Estimated by a model fitted to DFT

- RuAl(100) deposited on VNi3(001): ML-predicted r2SCAN+rVV10 work of separation W_sep 5.81 J/m2
- WC(10-10) deposited on TbTe(100): ML-predicted r2SCAN+rVV10 work of separation W_sep 2.04 J/m2
- Ir(001) coating on TaN(001) (rock salt type): ML-predicted r2SCAN+rVV10 (remark: this method has passed no lab check, and failed one on pairs that react) work of separation W_sep 4.94 J/m2
- Fe2B(211) deposited on BaMgF4(010): ML-predicted r2SCAN+rVV10 (remark: this method failed a lab check: work of separation) work of separation W_sep 0.43 J/m2
- ZrIr3(100) deposited on Zr5Al3C(10-10): ML-predicted r2SCAN+rVV10 work of separation W_sep 5.79 J/m2
- NdHg(100) deposited on In(101): ML-predicted r2SCAN+rVV10 work of separation W_sep 1.95 J/m2
- GdAlO3(100) deposited on Si(110): ML-predicted r2SCAN+rVV10 work of separation W_sep 2.11 J/m2
- R-3c Ni3C(10-14) on Pm-3m HfRu(110): ML-predicted r2SCAN+rVV10 work of separation W_sep 4.56 J/m2